According to an ML model of a dielectric-dependent hybrid + SOC, a β-Al0.25In0.5Ga1.25O3/β-Ga0.5Al1.5O3 heterostructure on β-Al1.25Ga0.75O3(010) (remark: this method failed a lab check) has an electron barrier from the first layer into the second of 2.01 eV.
At the ML model of a dielectric-dependent hybrid + SOC level, a LaAlO3/AgNbO3 heterostructure on Na0.5Ag0.5SbO3(001) (remark: this method failed a lab check) shows an electron barrier from the first layer into the second of -2.52 eV.
At the ML model of a dielectric-dependent hybrid + SOC level, an AgNb0.25Ta0.75O3/KTaO3 heterostructure on SrGeO3(001) (remark: this method failed a lab check) shows an electron barrier from the first layer into the second of 0.06 eV.
According to an ML model of a dielectric-dependent hybrid + SOC, KNbO3/Sr0.5Pb0.5Zr0.25Sn0.75O3 on AgTaO3(001) (remark: this method failed a lab check) has an electron barrier from the first layer into the second of 2.02 eV.
According to an ML model of a dielectric-dependent hybrid + SOC, a BaSnO3/Ag0.5K0.5TaO3 heterostructure on KNbO3(001) (remark: this method failed a lab check) has an electron barrier from the first layer into the second of 0.54 eV.
At the ML model of a dielectric-dependent hybrid + SOC level, a Ba0.5Pb0.5Hf0.75Sn0.25O3/Sr0.5Ba0.5ZrO3 heterostructure on NdScO3(001) (remark: this method failed a lab check) shows an electron barrier from the first layer into the second of 0.50 eV.
At the ML model of a dielectric-dependent hybrid + SOC level, a BaTiO3/K0.5Ag0.5Ta0.75Nb0.25O3 heterostructure on LaLuO3(001) (remark: this method failed a lab check) shows an electron barrier from the first layer into the second of 0.10 eV.
According to an ML model of a dielectric-dependent hybrid + SOC, a β-AlGa0.5In0.5O3/β-AlGa0.75In0.25O3 heterostructure on β-Ga2O3(−201) (remark: this method failed a lab check) has an electron barrier from the first layer into the second of 0.33 eV.
At the ML model of a dielectric-dependent hybrid + SOC level, β-Al0.5Ga1.5O3/β-Al1.25Ga0.75O3 on β-Al1.5Ga0.5O3(010) (remark: this method failed a lab check) shows an electron barrier from the first layer into the second of 0.88 eV.
According to an ML model of a dielectric-dependent hybrid + SOC, β-Al0.75Ga1.25O3/β-Al1.5Ga0.5O3 on β-Al0.25Ga1.75O3(001) (remark: this method failed a lab check) has an electron barrier from the first layer into the second of 0.65 eV.
According to an ML model of a dielectric-dependent hybrid + SOC, a KTaO3/SrHfO3 heterostructure on KTa0.75Nb0.25O3(001) (remark: this method failed a lab check) has an electron barrier from the first layer into the second of 2.39 eV.
At the ML model of a dielectric-dependent hybrid + SOC level, a β-In0.25Al0.75GaO3/β-AlGaO3 heterostructure on β-Al0.5In0.25Ga1.25O3(001) (remark: this method failed a lab check) shows an electron barrier from the first layer into the second of 0.43 eV.